Task: estimate the ML-DFT (r2SCAN) result for NaInSe2 (sodium indium selenide) [I-42d].
Answer: electronic dielectric permittivity εel (r2SCAN meta-GGA) 4.85

Task: estimate the ML-r2SCAN with HSE06 band edges result for Zr2Ni on ZnO (0001) (remark: this method failed a lab check).
Answer: Schottky barrier Φn -0.32 eV